Surrogate-model predictions for possibly hypothetical materials (not first-principles results)

We ran ML-DFT-r2SCAN on YAu on Ge(001) and found that its interface energy is -0.1 J/m².
When YSi on AlAs(001) is calculated with ML-DFT-r2SCAN, the interface energy is -0.2 J/m².
When the Pt2Ga3/AlP (001) metal-semiconductor junction is calculated with ML-DFT-r2SCAN, the interface energy is 0.9 J/m².
When the Cu/AlAs (110) metal-semiconductor junction is calculated with ML-DFT-r2SCAN, the interface energy is 1.2 J/m².
We ran ML-DFT-r2SCAN on the Y5Si3/Ge (110) metal-semiconductor junction and found that its interface energy is -0.7 J/m².
We ran ML-DFT-r2SCAN on YPt3 on 4H-SiC(000-1) and found that its interface energy is 0.9 J/m².
When Hf5Ga3 on GaP(110) is calculated with ML-DFT-r2SCAN, the interface energy is 0.0 J/m².
When NbGe2 on ZnTe(110) is calculated with ML-DFT-r2SCAN, the interface energy is 1.2 J/m².
We ran ML-DFT-r2SCAN on the Hf2Cu/BP (001) metal-semiconductor junction and found that its interface energy is 0.5 J/m².
When ScIr on Si(001), with segregated Y is calculated with ML-DFT-r2SCAN, the interface energy is 0.3 J/m².
When NbPt2 on diamond(001) is calculated with ML-DFT-r2SCAN, the interface energy is 4.5 J/m².
When the TaN/ZnSe (110) metal-semiconductor junction is calculated with ML-DFT-r2SCAN, the interface energy is -0.5 J/m².
We ran ML-DFT-r2SCAN on the PdGa/AlGaN2 (10-10) metal-semiconductor junction and found that its interface energy is 1.8 J/m².
We ran ML-DFT-r2SCAN on the Ti3Cu4/6H-SiC (0001) metal-semiconductor junction and found that its interface energy is 1.1 J/m².
When the LaPb3/CdZnTe2 (110) metal-semiconductor junction is calculated with ML-DFT-r2SCAN, the interface energy is -0.3 J/m².
When the BePd/3C-SiC (100) metal-semiconductor junction is calculated with ML-DFT-r2SCAN, the interface energy is 1.4 J/m².
We ran ML-DFT-r2SCAN on the Yb/AlSb (110) metal-semiconductor junction and found that its interface energy is -1.8 J/m².
We ran ML-DFT-r2SCAN on Mo3Si on AlGaSb2(001) and found that its interface energy is 1.5 J/m².
We ran ML-DFT-r2SCAN on the Hf3Rh5/6H-SiC (0001) metal-semiconductor junction and found that its interface energy is 1.6 J/m².
When the PdBi2/6H-SiC (000-1) metal-semiconductor junction is calculated with ML-DFT-r2SCAN, the interface energy is 1.4 J/m².
We ran ML-DFT-r2SCAN on Hf2Ga3 on Cd2SeTe(001) and found that its interface energy is 0.5 J/m².
When the VGe2/BP (110) metal-semiconductor junction is calculated with ML-DFT-r2SCAN, the interface energy is 1.8 J/m².
We ran ML-DFT-r2SCAN on ScNi2Ga on CdSe(000-1) and found that its interface energy is -0.8 J/m².
We ran ML-DFT-r2SCAN on the LaS/BAs (110) metal-semiconductor junction and found that its interface energy is 0.8 J/m².
When PtGe2 on Si(110), with segregated Ti is calculated with ML-DFT-r2SCAN, the interface energy is 0.3 J/m².
We ran ML-DFT-r2SCAN on the HfNi2Si2/β-Ga2O3 (010) metal-semiconductor junction and found that its interface energy is 0.6 J/m².
We ran ML-DFT-r2SCAN on NiAs2 on InP(001) and found that its interface energy is 0.9 J/m².
When the Pt2Ga3/Cd2SeTe (001) metal-semiconductor junction is calculated with ML-DFT-r2SCAN, the interface energy is 0.7 J/m².
When the VPt3/CdZnTe2 (001) metal-semiconductor junction is calculated with ML-DFT-r2SCAN, the interface energy is 0.8 J/m².
We ran ML-DFT-r2SCAN on the VPt2/SiGe (100) metal-semiconductor junction and found that its interface energy is -0.2 J/m².
We ran ML-DFT-r2SCAN on the Cr3Si/4H-SiC (000-1) metal-semiconductor junction and found that its interface energy is 2.7 J/m².
When the Pd5B2/AlGaSb2 (001) metal-semiconductor junction is calculated with ML-DFT-r2SCAN, the interface energy is 0.0 J/m².